Surrogate-model predictions

When tetragonal LaOCl(001) on a cubic CdF2(110) substrate is calculated with ML-r2SCAN+rVV10, the W_sep is 0.66 J m-2.
We ran ML-r2SCAN+rVV10 on tetragonal CdAs2(100) on a tetragonal LaCuOSe(101) substrate and found that its W_sep is 0.64 J m-2.
When fluorite-type PtIn2(111) on a body-centered cubic Nb(110) substrate is calculated with ML-r2SCAN+rVV10, the W_sep is 2.57 J m-2.
We ran ML-r2SCAN+rVV10 on Fm-3m DyH2(111) on Fm-3m CaTe(100) (remark: this method failed a lab check: work of separation) and found that its W_sep is 0.7 J m-2.
We ran ML-r2SCAN+rVV10 on cubic Mo3Si(100) on a tetragonal TaO2(100) substrate and found that its W_sep is 2.6 J m-2.
When CuAu-I-type MnPt(001) on a cubic Cu3Au(100) substrate is calculated with ML-r2SCAN+rVV10, the W_sep is 3.12 J m-2.
When palmierite-type Ba3V2O8(01-15) on a tetragonal Cu2ZnSiTe4(103) substrate is calculated with ML-r2SCAN+rVV10, the W_sep is 0.81 J m-2.
When Fm-3m HoS(100) on I-42d ZnGeP2(110) is calculated with ML-r2SCAN+rVV10 (remark: this method failed a lab check: work of separation), the W_sep is 1.26 J m-2.
We ran ML-r2SCAN+rVV10 on tetragonal Ta4N5(001) on a tetragonal AuI(001) substrate (remark: this method failed a lab check: work of separation) and found that its W_sep is 0.69 J m-2.
When Im-3m Nb(110) on Fm-3m GeTe(111) is calculated with ML-r2SCAN+rVV10 (remark: this method failed a lab check: work of separation), the W_sep is 2.73 J m-2.
We ran ML-r2SCAN+rVV10 on Li(110) in contact with Si-terminated RuSi(111) (caesium chloride type) (remark: this method has passed no lab check, and failed one on pairs that react) and found that its W_sep is 2.54 J m-2.
We ran ML-r2SCAN+rVV10 on P63/mmc Co(0001) on I4/mcm Ir3Si(001) and found that its W_sep is 4.73 J m-2.
When Pm-3m FeCo(110) on Pnma CuSbS2(001) is calculated with ML-r2SCAN+rVV10 (remark: this method failed a lab check: work of separation), the W_sep is 2.35 J m-2.
When Cmc21 ZrGeTe4(010) on Fm-3m Mg2Si(110) is calculated with ML-r2SCAN+rVV10, the W_sep is 0.47 J m-2.
We ran ML-r2SCAN+rVV10 on antifluorite Ir2P(110) on a cubic AuZn(110) substrate and found that its W_sep is 2.89 J m-2.
When CsCl-type PrMg(100) on an orthorhombic V6Si5(010) substrate is calculated with ML-r2SCAN+rVV10, the W_sep is 2.96 J m-2.
When rhombohedral Sb(0001) on a hexagonal MoTe2(0001) substrate is calculated with ML-r2SCAN+rVV10 (remark: this method failed a lab check: work of separation), the W_sep is 0.28 J m-2.
When trigonal Sc2C(0001) on a cubic BaSnO3(110) substrate is calculated with ML-r2SCAN+rVV10 (remark: this method failed a lab check: work of separation), the W_sep is 4.42 J m-2.
When cubic YZn(100) on a hexagonal Mg(0001) substrate is calculated with ML-r2SCAN+rVV10, the W_sep is 1.84 J m-2.
We ran ML-r2SCAN+rVV10 on cubic CsAu(100) on a cubic CdSe(100) substrate and found that its W_sep is 1.17 J m-2.
When double perovskite Ca3WO6(010) on a hexagonal WS2(0001) substrate is calculated with ML-r2SCAN+rVV10, the W_sep is 0.37 J m-2.
We ran ML-r2SCAN+rVV10 on α-SrTa2O6(001) on a γ-Sr2GeSe4(100) substrate and found that its W_sep is 0.79 J m-2.
When Ag(001) in contact with NbB(111) (CrB type) is calculated with ML-r2SCAN+rVV10 (remark: this method has passed no lab check, and failed one on pairs that react), the W_sep is 2.64 J m-2.
When Fm-3m Pt(100) on C2/m Sr2Ru3O10(10-1) is calculated with ML-r2SCAN+rVV10, the W_sep is 2.28 J m-2.